melt-quenched amorphous Ga₄₇Sb₂₂Te₃₁ by an ML model of a learned potential -> volumetric mass density 5.32 g/cm^3
amorphous As33Sb10Ge5Te44Se8 by an ML model of a learned potential -> volumetric mass density 5.31 g/cm^3
amorphous Si85Th15 oxynitride with 26% N by an ML model of a learned potential -> volumetric mass density 3.19 g/cm^3
melt-quenched amorphous Ge₄₁Sb₁₄Te₃₈Se₇ by an ML model of a learned potential -> volumetric mass density 5.45 g/cm^3